Estimates for ideal, clean interfaces

ML-r2SCAN+rVV10 gives osmium diphosphide (001) on cuprous oxide (111) a work per unit area to separate the interface into two free surfaces of 2.17 J/m².

ML-r2SCAN+rVV10 gives nickel nitride (101̄1) on molybdenum (110) a work per unit area to separate the interface into two free surfaces of 4.81 J/m².

ML-r2SCAN+rVV10 gives actinium oxybromide (001) on monoclinic gallium oxide (100) a work per unit area to separate the interface into two free surfaces of 0.38 J/m².

ML-r2SCAN+rVV10 predicts that Nb₂₁S₈ (100) on palladium monosilicide (101) has a work per unit area to separate the interface into two free surfaces of 2.94 J/m².

ML-r2SCAN+rVV10 gives P6/mmm YCu5(0001) on Pmmn CuTe(001) a work per unit area to separate the interface into two free surfaces of 1.44 J/m².

ML-r2SCAN+rVV10 predicts that I-42d CuInSe2(101) on P63/mmc SrIn2P2(0001) has a work per unit area to separate the interface into two free surfaces of 1.29 J/m².

ML-r2SCAN+rVV10 gives Cu(111) on NbB(111) (CrB structure) (remark: this method has passed no lab check, and failed one on pairs that react) a reversible work per unit area to separate the interface into two free surfaces of 3.52 J/m².

ML-r2SCAN+rVV10 predicts that dysprosium dihydride (110) on LiAlSi (110) (remark: this method failed a lab check: work of separation) has a work per unit area to separate the interface into two free surfaces of 1.3 J/m².

ML-r2SCAN+rVV10 gives P63mc AlN(10-10) on Fm-3m Tl2PtCl6(100) a work per unit area to separate the interface into two free surfaces of 0.55 J/m².

ML-r2SCAN+rVV10 gives scandium monosulfide (100) on Zr₃Te (100) a work per unit area to separate the interface into two free surfaces of 1.45 J/m².

ML-r2SCAN+rVV10 gives barium hexafluorogermanate (101̄0) on tin telluride (100) a work per unit area to separate the interface into two free surfaces of 0.2 J/m².

ML-r2SCAN+rVV10 gives trinickel phosphide (110) on TiW (100) [bcc (100)] a work per unit area to separate the interface into two free surfaces of 3.94 J/m².

ML-r2SCAN+rVV10 gives MgPd (111) on nickel antimonide (101̄0) a work per unit area to separate the interface into two free surfaces of 2.14 J/m².

ML-r2SCAN+rVV10 predicts that tantalum(V) nitride (001) on lithium niobite (0001) has a work per unit area to separate the interface into two free surfaces of 1.9 J/m².

ML-r2SCAN+rVV10 gives tantalum carbide (100) on Ce₂N₂Se (011̄1) (remark: this method failed a lab check: work of separation) a work per unit area to separate the interface into two free surfaces of 1.43 J/m².

ML-r2SCAN+rVV10 predicts that Fm-3m DyH2(111) on I-42d CuInTe2(001) (remark: this method failed a lab check: work of separation) has a work per unit area to separate the interface into two free surfaces of 1.2 J/m².

ML-r2SCAN+rVV10 gives TbMg (110) on Sc₃InN (110) a work per unit area to separate the interface into two free surfaces of 1.64 J/m².

ML-r2SCAN+rVV10 gives Pd₃Te₂ (010) on gold (100) a work per unit area to separate the interface into two free surfaces of 1.99 J/m².

ML-r2SCAN+rVV10 gives cadmium (0001) on top of Al-terminated Ta₂AlC (0001) (remark: this method has passed no lab check, and failed one on pairs that react) a reversible work per unit area to separate the interface into two free surfaces of 1.75 J/m².

ML-r2SCAN+rVV10 predicts that iron (110) on top of TiO2-terminated barium titanate (001) (remark: this method failed a lab check: a work of adhesion's change between two substrates) has a reversible work per unit area to separate the interface into two free surfaces of 2.1 J/m².

ML-r2SCAN+rVV10 predicts that P63/mmc Nb2GaC(0001) on Fm-3m PbTe(111) (remark: this method failed a lab check: work of separation) has a work per unit area to separate the interface into two free surfaces of 2.6 J/m².

ML-r2SCAN+rVV10 predicts that hafnium nitride (100) on AlGaN₂ (010) [wurtzite (10-10)] (remark: this method failed a lab check: work of separation) has a work per unit area to separate the interface into two free surfaces of 2.64 J/m².

ML-r2SCAN+rVV10 predicts that Fd-3m LiGa(110) on R-3m B6P(10-11) (remark: this method failed a lab check: work of separation) has a work per unit area to separate the interface into two free surfaces of 2.66 J/m².

ML-r2SCAN+rVV10 gives I4/mmm HfH2(101) on P-3m1 Sc2C(01-11) a work per unit area to separate the interface into two free surfaces of 1.95 J/m².